ML estimates for materials that may not exist (not simulated directly).

When amorphous SiO2/HfO2 with an oxide layer of 50% Sc and 50% Tc is calculated with ML-r2SCAN (remark: a learned potential made the glass; this method failed a lab check; the HfO2 is largely crystalline), the ΔVt is -0.217 V.